Task: estimate the ML-r2SCAN+rVV10 result for Zr2Sr3Se7 in I4/mmm.
Answer: gap to the next-higher conduction band 0.1 eV

Q: What does ML-r2SCAN meta-GGA give for Mg4C6N12Te in I-43m?
A: The gap to the next-higher conduction band is 0.1 eV.

Q: What does ML-r2SCAN meta-GGA give for Li3AlB2Te6 in I-4?
A: The gap to the next-higher conduction band is 0.6 eV.

Q: What does ML-r2SCAN+rVV10 give for F13H17NO2Se in P-1?
A: The gap to the next-higher conduction band is 1.4 eV.